| Compound | Space group | Case | Method | Remark | Result |
|---|---|---|---|---|---|
| In0.375Al0.4375Ga0.1875As/MgS1−xSex (x = 0.375) interface (substrate: InP(110)) | - | - | ML-HSE06 with spin–orbit coupling | this method failed a lab check | band offset CBM(MgS0.625Se0.375) − CBM(In0.375Al0.4375Ga0.1875As) 0.50 eV |
| orthorhombic V3RhBa3Ag2O13 | Cmcm | - | ML-r2SCAN+rVV10 | - | bulk modulus B0 88 GPa |
| triclinic AgY3O6 (10-2) surface | P-1 | - | ML-DFT-r2SCAN | - | γ_surf 0.98 J/m² |
| monoclinic CdNa6Ge2 (601) surface | C2/m | - | ML-DFT-r2SCAN | - | γ_surf 0.34 J/m² |
| Sr2CaNbO6 | P21/c | - | ML-DFT-r2SCAN | - | estimated bandgap energy 0.00 eV |
| monoclinic Cs2Ge2Se5 | C2/c | at 300 K | ML-r2SCAN+rVV10 | - | lattice thermal conductivity without isotope scattering 0.33 W/(m K) |
| amorphous La85Hf15 oxide | - | - | ML-r2SCAN with HSE06's shift | a learned potential made the glass; this method failed a lab check | estimated E_Tauc 5.03 eV |
| tetragonal Ga3PtSm (100) surface | I-4m2 | - | ML-DFT-r2SCAN | - | γ_surf 1.16 J/m² |
| NaTaO3/Sr0.5Ca0.5Hf0.25Sn0.75O3 on PrScO3(001) | - | - | an ML model of a dielectric-dependent hybrid with spin–orbit coupling | this method failed a lab check | band offset VBM(NaTaO3) − VBM(Sr0.5Ca0.5Hf0.25Sn0.75O3) 0.57 eV |
| tetragonal ScY2As3 (001) surface | I4/mmm | - | ML-RPBE | - | E_ads of CH3 (RPBE) 1.39 eV |
| HgIn(10-14)/monoclinic ZrO2(110) | - | - | ML-r2SCAN+rVV10 with HSE06 band edges | this method failed a lab check | Schottky barrier height for electrons 1.46 eV |
| P4/nmm LaOCl(001) on P63/mmc LaSeF(10-10), fit 2 | - | - | ML-r2SCAN+rVV10 | this method failed a lab check | work of separation (WoS) 0.42 J/m² |
| crystalline Mo3HfN4 electrode on a-HfSiO4, with 7 interfacial O atoms per nm² | - | - | ML-DFT-r2SCAN | a learned potential made the glass | unrelaxed work of separation 2.43 J/m² |
| triclinic TlInH5IrNO | P-1 | - | ML-r2SCAN+rVV10 | - | me* 0.57 m₀ |
| Si0.84375Ge0.15625/Si0.96875Ge0.03125 on Si0.25Ge0.75(001) | - | - | ML-HSE06 with spin–orbit coupling | this method failed a lab check | band offset VBM(Si0.84375Ge0.15625) − VBM(Si0.96875Ge0.03125) 0.06 eV |
| GdB2/AlN(10-10) stack | - | - | ML-r2SCAN with HSE06 band edges | this method failed a lab check; 4f levels left out | Schottky barrier height for electrons 2.57 eV |
| In0.375Ga0.625P0.125Sb0.875/In0.1875Al0.8125As0.9375Sb0.0625 on In0.1875Ga0.8125Sb(110) | - | - | ML-HSE06 with spin–orbit coupling | this method failed a lab check | band offset VBM(In0.375Ga0.625P0.125Sb0.875) − VBM(In0.1875Al0.8125As0.9375Sb0.0625) 0.59 eV |
| C10H12IN3O6S | P21/m | - | ML-DFT-r2SCAN | - | electronic part of the relative permittivity at the r²SCAN level 3.02 |
| PdReF6 | C2/m | - | ML-r2SCAN+rVV10 | - | me* 7.2 m₀ |
| CrSi/Si(111) stack, with Sb segregated at the interface | - | - | ML-DFT-r2SCAN | - | interfacial energy σ 1.36 J/m² |
| cubic ordered Cd0.75Hg0.25Te | P-43m | Te antisite on the Cd site | ML-DD-RSH-CAM | further charges may be stable | (+/0) CTL above the VBM 0.56 eV |
| trigonal DyLi3P2 | P-3m1 | temperature: 300 | ML-DFT-r2SCAN | - | isotropic average of the lattice thermal conductivity tensor at 300 K without isotopic disorder (phonon Boltzmann equation, r2SCAN meta-GGA) 4.2 W/(m K) |
| hexagonal TcN | P-6m2 | neutral missing Tc atom, Tc-rich | ML-DFT-r2SCAN | - | E_form 0.64 eV |
| tetragonal Nd3Se2SBr2F | I4/m | - | ML-r2SCAN+rVV10 | - | E_form -2.57 eV/atom |